ML estimates for real and hypothetical materials (not calculations).

With ML-r²SCAN, we obtain for Cu2Al2SSe3 (C2) (at 300 K) a frequency at which the normalised accumulated lattice thermal conductivity reaches 50% of 33 1/cm.
Calculations on Cs₃In₅Cu₃Sb₃S₁₅ (Pmm2) with ML-HSE06, of the electrons alone, at long wavelengths yield an index of refraction (n) of 2.4.
With ML-r²SCAN, we obtain for Sr3Sn4Pd2Pt2 (Pm) an imaginary part of the dielectric constant due to interband transitions at 1 eV of 29.
Calculations on LaMgAgZn₂ intermetallic (Imm2) with ML-r²SCAN yield a reflectivity for light of wavelength 633 nm of 64 %.
Calculations on Mn₁₆Al₈Cr₇FeO₄₈ (R3) with ML-r2SCAN+U shifted to the HSE06 gap yield a η_max of an ideal 0.5 μm thick solar cell (direct transitions only) of 15 %.
Calculations on YNbO₄ (yttrium orthoniobate) (P2/c) with ML-HSE06 yield a predicted minimum vertical band gap in the presence of SOC of 5.3 eV.
With ML-r²SCAN, we obtain for CaBiFeB₂O₇ (Cmm2) a crystallographic density D_x of 5.7 g/cm^3.
Calculations on BaNi(SeO3)2 (Pnma) with ML-HSE06 yield a birefringence magnitude of 0.10.
Calculations on Sr3(SeO4)(TeO3)2 (P21) with ML-r²SCAN yield a phonon free energy at 298 K of 19 meV/atom.
With ML-r²SCAN, we obtain for Ru₂ZrIn intermetallic (Fm-3m) an imaginary part of the dielectric constant due to interband transitions at 1.5 eV of 16.
With ML-r²SCAN, we obtain for Nb₄Cr₂Ru₅ intermetallic (Ibam) an elastic constant C44 of 91 GPa.
Calculations on Sr₂CaPd₇P₃ (strontium calcium palladium phosphide) (I-4m2) with ML-r²SCAN yield a cohesive energy per atom of 4.3 eV atom⁻¹.